Co3Rh4V2Pt6 in P3221, (0001) surface
functional: ML-RPBE
RPBE-calculated hydrogen adsorption energy ΔE_H*: -0.22 eV

Cd2BeTe3 in Cmc21, (100) surface
functional: an ML model of the study of adsorption in HSE06+D4 (starting from r2SCAN's structures)
ΔE_ads of S (HSE06-D4): 0.55 eV

Sc3N2 in R-3c, (01-12) surface
functional: an ML model of the study of adsorption in HSE06+D4 (starting from r2SCAN's structures)
ΔE_ads(CO) at the HSE06-D4 level: -3.35 eV

Cr2In4Pd10Pt2Au5 (10-12) surface in P3m1, trigonal
functional: ML-BEEF-vdW, on RPBE's structures
S adsorption energy (BEEF-vdW): -1.41 eV

ZrCr6B2 (101) surface in P4/mmm, tetragonal
functional: ML-DFT-r2SCAN
OH adsorption energy (r2SCAN): -2.07 eV

Ti3CO2 (001) surface in Fddd, orthorhombic
functional: ML-BEEF-vdW, on RPBE's structures
O adsorption energy (BEEF-vdW): -1.32 eV

Ru4Se (121) surface in I4/m, tetragonal
functional: ML-RPBE
RPBE-calculated hydrogen adsorption energy ΔE_H*: -0.41 eV

Mg2Zn5S7 (010) surface in Cc, monoclinic
functional: an ML model of the study of adsorption in HSE06 (starting from r2SCAN's structures)
DFT-HSE06 adsorption energy of atomic nitrogen: 2.27 eV

Zr3TiOs3Si2 (10-10) surface in P-62m, hexagonal
functional: ML-RPBE
RPBE-calculated sulfur adsorption energy ΔE_S*: -3.11 eV

MgY2O4 (001) surface in Pnma, orthorhombic
functional: ML-RPBE
RPBE-calculated hydrogen adsorption energy ΔE_H*: 1.14 eV

YHfSn (101) surface in I4/mmm, tetragonal
functional: an ML model of the study of adsorption in HSE06+D4 (starting from r2SCAN's structures)
ΔE_ads of H (HSE06-D4): -1.33 eV

FePd2B (110) surface in Pnma, orthorhombic
functional: ML-RPBE
RPBE-calculated hydrogen adsorption energy ΔE_H*: -0.36 eV

AuAl in Pm-3m, (110) surface
functional: ML-RPBE
RPBE-calculated chlorine adsorption energy ΔE_Cl*: -1.05 eV

ZrCo3B2 (21-32) surface in P6/mmm, hexagonal
functional: an ML model of the study of adsorption in HSE06+D4 (starting from r2SCAN's structures)
ΔE_ads(CO) at the HSE06-D4 level: -2.71 eV

Ba2SrWO6 in P3m1, (01-14) surface
functional: an ML model of the study of adsorption in HSE06 (starting from r2SCAN+rVV10's structures)
DFT-HSE06 adsorption energy of atomic oxygen: 1.86 eV

PtRuO4 (100) surface in Cmmm, orthorhombic
functional: an ML model of the study of adsorption in HSE06 (starting from r2SCAN's structures)
ΔE_ads(CO) at the HSE06 level: -1.57 eV

V2PtSe6 in P-3m1, (0001) surface
functional: ML-DFT-r2SCAN
H2O adsorption energy (r2SCAN): -0.20 eV

ScPt9Sn2 in P4/mmm, (102) surface
functional: an ML model of the study of adsorption in HSE06 (starting from r2SCAN's structures)
DFT-HSE06 adsorption energy of atomic oxygen: 0.55 eV

Cu2AuZn3 (011) surface in Immm, orthorhombic
functional: ML-RPBE
RPBE-calculated adsorption energy E_ads for OH: -0.08 eV

Ho5ZnSe4 in I4/m, (121) surface
functional: ML-RPBE
RPBE-calculated hydrogen adsorption energy ΔE_H*: -0.22 eV

GdNbSiN4 (013) surface in Cmcm, orthorhombic
functional: ML-RPBE
RPBE-calculated hydrogen adsorption energy ΔE_H*: -0.72 eV

Ir2VGa (110) surface in I4/mmm, tetragonal
functional: ML-RPBE
RPBE-calculated hydrogen adsorption energy ΔE_H*: -0.41 eV

LiBa2N (100) surface in P42/nmc, tetragonal
functional: ML-RPBE
RPBE-calculated hydrogen adsorption energy ΔE_H*: -0.65 eV

Mn8C3N4 in C2/m, (010) surface
functional: an ML model of the study of adsorption in HSE06+D4 (starting from r2SCAN's structures)
ΔE_ads(HCOO) at the HSE06-D4 level: -1.58 eV

NaMnCd2O6 (110) surface in C2/c, monoclinic
functional: an ML model of the study of adsorption in HSE06+D4 (starting from r2SCAN's structures)
ΔE_ads(OH) at the HSE06-D4 level: 1.41 eV

Pt3Ag in Pm-3m, (211) surface
functional: ML-DFT-r2SCAN
CH3 adsorption energy (r2SCAN): 0.41 eV

Ba2MnTe3 (112) surface in Pnma, orthorhombic
functional: an ML model of the study of adsorption in HSE06 (starting from r2SCAN+rVV10's structures)
DFT-HSE06 adsorption energy of atomic sulfur: -0.01 eV

Zn2Al3 in P-3m1, (10-10) surface
functional: an ML model of the study of adsorption in HSE06 (starting from r2SCAN's structures)
ΔE_ads(CO) at the HSE06 level: -0.36 eV

CsCdScO3 in Cmcm, (041) surface
functional: ML-RPBE
RPBE-calculated hydrogen adsorption energy ΔE_H*: -0.03 eV

PaC6 (211) surface in Pm-3m, cubic
functional: ML-RPBE
RPBE-calculated hydrogen adsorption energy ΔE_H*: -0.18 eV

UTcS2 (111) surface in Pnma, orthorhombic
functional: ML-RPBE
RPBE-calculated carbon adsorption energy ΔE_C*: 2.40 eV

Co2FeSi (110) surface in Fm-3m, cubic
functional: an ML model of the study of adsorption in HSE06+D4 (starting from r2SCAN's structures)
ΔE_ads of H (HSE06-D4): -0.92 eV